Please note that all values here are machine-learned estimates of the indicated method's results, not actual calculations or measurements. Some random noise has been added.

Turning to the Cu (111)/RuO$_2$ (100) stack with 2.7 Cl atoms per square nanometre between the layers (remark: this method has passed no lab check, and failed one on pairs that react), the surrogate r2SCAN+rVV10 relaxed separation work amounts to 1.2 J/m^2.
We consider the defect in Si (elemental silicon) made by adding the Al_i defect to the vacancy-centred C2V cluster (remark: all defects neutral), for which the surrogate HSE06 stepwise interstitial binding energy is 6.0 eV.
As for Zr on Be's site next to interstitial S in wurtzite BeO (P63mc), the pairing energy for neutral pair from neutral constituents (isolated defects minus complex) with surrogate HSE06 comes out at 5.6 eV.
With surrogate r2SCAN+rVV10, the relaxed separation work for an interface holding 4.7 H atoms per square nanometre between Sn (100) and NbO (110) (remark: this method has passed no lab check, and failed one on pairs that react) is about 1.69 J/m^2.
According to surrogate HSE06, the interstitial detachment energy (cost of moving the added interstitial far from the cluster, all species neutral) for the defect in diamond-cubic Ge (Fd-3m) made by adding an extra O atom between lattice sites to the vacancy-centred S4V cluster equals 1.1 eV.
Estimated binding energy Eb (neutral pair from neutral constituents, positive if bound) for the Hf-Sb pair (Hf_i–Sb_O) in HfSiO4 (I41/amd, tetragonal) (surrogate HSE06): 5.0 eV.
With surrogate HSE06, the binding energy E<sub>b</sub> for neutral defects (isolated defects minus complex) for the Ca-As pair (Ca<sub>Ge</sub>–As<sub>Ge</sub>) in zinc-blende Si<sub>0.5</sub>Ge<sub>0.5</sub> (an ordered alloy) is 1.2 eV.
The value we adopt for the surrogate HSE06 neutral-interstitial binding energy of the Ni interstitial trapped by the In4V cluster in diamond cubic Si (Fd-3m) is 1.4 eV.
With exchange and correlation described by surrogate r²SCAN, the dopant segregation energy (positive if the dopant prefers the semiconductor interior to every interface site) for In occupying one Ge site at the boundary between Ge (001) and a film of Rh (fcc) (remark: an idealized interface) is about -0.92 eV.
The table lists the surrogate HSE06 E_bind (neutral pair from neutral constituents, positive means attraction) for a defect pair of a substitutional As impurity at the Sb site and a substitutional W impurity at the Ga site in GaSb (gallium antimonide) as about 0.44 eV.
Method: surrogate HSE06; property: trap binding energy (last interstitial only, all species neutral, positive if trapped); structure: F at an interstitial site held at a single In2V defect in diamond-cubic Ge (Fd-3m); value: about 1.82 eV.
Density functional theory with surrogate r²SCAN puts the interface segregation energy (referenced to the dopant inside the semiconductor, negative if the best interface site attracts it) for VIr$_3$ on Ge (001) with a single Mo interstitial at the interface (remark: an idealized interface) at -2.9 eV.
The relaxed work of separation (cost per unit area of detaching the film, with the impurity on the more favourable face) obtained with surrogate r2SCAN+rVV10 for a layer of Mg (0001) on a substrate of MgO (001) with 3.1 atoms/nm² of Cl sandwiched between them (remark: this method failed a lab check: a work of adhesion's change between two substrates) is about 0.4 J/m^2.
Within the surrogate HSE06 approximation, the Eb (neutral pair from neutral constituents, positive if bound) for Pt on Si's site next to interstitial F in α-quartz SiO2 (P3221) takes the value about 2.53 eV.
In surrogate HSE06, the binding energy (positive if they attract) (between neutral defects) associated with the complex formed by yttrium on a lattice site and fluorine in an interstitial position (Y_Si–F_i) in Si-I is about 1.9 eV.
Applied to PdAs$_2$ on Si (001) with interstitial Mo at the interface (remark: an idealized interface), surrogate r²SCAN gives the segregation energy (negative when the best interface site is more stable than a site inside the semiconductor) as about -1.7 eV.
The surrogate r²SCAN data give the segregation energy (final minus initial energy as the dopant leaves the semiconductor interior for the best interface site) for C substituting for Ge at the Ge (001) face beneath a layer of Y$_3$Si$_5$ (AlB2 type with ordered vacancies) (remark: an idealized interface) as about -0.78 eV.
With surrogate HSE06, the pairing energy for neutral defects (> 0 is attractive) for N on O's site next to Na on Zr's site in monoclinic ZrO2 (P21/c) is 1.3 eV.
